Within ML-HSE06, NiSnRa$_{3}$O$_{6}$ in R$\bar{3}$c, #167 is found to have a high-frequency dielectric constant of 4.1.